Output of a DFT surrogate for known or invented materials

| Formula | Functional | Remark | Result |
|---|---|---|---|
| R-3m KNdS2(10-14)/I4/mmm Sr2ZnN2(110) junction | ML-r2SCAN+rVV10 with HSE06 band edges | 4f levels left out | valence band offset ΔE_v (positive if lower in Sr2ZnN2) -0.8 eV |
| C2/c Nb2O5(100)/I-42d AgGaTe2(103) junction | ML-r2SCAN+rVV10 with HSE06 band edges | - | valence band offset ΔE_v (positive if lower in AgGaTe2) -3.5 eV |
| F-43m InSb(110)/R-3m Bi2Te3(0001) junction | ML-r2SCAN+rVV10 with HSE06 band edges | - | valence band offset ΔE_v (positive if lower in Bi2Te3) 0.8 eV |
| Pnma Sr2Ge(001)/Pnma LaFeO3(100) junction | ML-r2SCAN+rVV10 with HSE06 band edges | - | valence band offset ΔE_v (positive if lower in LaFeO3) 2.7 eV |